Surrogate-model predictions

Crystal  Theory  Remark  Work of separation [J/m²]
Ag(110) covered by Hf(10$\bar{1}$1)  ML-estimated r²SCAN+rVV10  -  2.82
Ag(111) covered by LuRh$_2$(111)  ML-estimated r²SCAN+rVV10  -  2.73
TiGe$_2$(111) covered by TiSi(001)  ML-estimated r²SCAN+rVV10  -  2.22
P63/mmc Ru(0001) on Fm-3m CoSi2(111)  ML-estimated r²SCAN+rVV10  -  4.48
Pb$_2$ZrTiO$_6$(100) [perovskite (110)] covered by ThO$_2$(110)  ML-estimated r²SCAN+rVV10  -  1.55
I4/mcm CoSn2(110) on Fm-3m LuS(100)  ML-estimated r²SCAN+rVV10  -  1.52
Pt$_2$B(10$\bar{1}$0) covered by Cu(111)  ML-estimated r²SCAN+rVV10  -  3.26
Pnma IrGe(101) on I41/amd ScVO4(101)  ML-estimated r²SCAN+rVV10  this method failed a lab check: work of separation  0.72